Machine-learning estimates for real and hypothetical materials (not calculations)

RbCaI3 (Pnma, #62) was studied in ML-r2SCAN+rVV10, where its effective mass of holes equals 2.77 m0.
Na2KFeF8 (Cmmm, #65) was studied in ML-r2SCAN+U, where its effective mass of holes equals 10.4 m0.
CaMg6SbO8 (C2/m, #12) was studied in ML-r2SCAN+U, where its effective mass of holes equals 2.26 m0.
C17H10FN3O2 (P-1, #2) was studied in ML-r2SCAN+rVV10, where its effective mass of holes equals 7.8 m0.
Within ML-r2SCAN meta-GGA, Li6Mn2ON2S (Pc, #7) is found to have an effective mass of holes of 3.9 m0.
Rb5CuSb2 (R-3m, #166) was studied in ML-r2SCAN+rVV10, where its effective mass of holes equals 2.09 m0.
MgNi7O8 (Cm) was studied in ML-r2SCAN meta-GGA, where its effective mass of holes equals 2.18 m0.
Cs2PtSe2 (Immm, #71) was studied in ML-r2SCAN+rVV10, where its effective mass of holes equals 1.21 m0.